Rough figures, taken from calculations and perturbed at random

approximate HSE06 run on monoclinic HfO2 in P21/c, Mg on Hf's site next to S on O's site (remark: Mg_Hf–S_O(+6) may not be converged; Mg_Hf–S_O(+4) may not be converged) finished: transition level above valence band (+6/+4) = 0.96 eV
approximate HSE run on 4H-SiC in P63mc, Si on C's site next to vanadium (V, which isn't a vacancy) on Si's site finished: E_bind (Si_C⁰ + vanadium_Si⁺ ⇌ (Si_C–vanadium_Si)⁺, energy cost of separating the pair) = 1.01 eV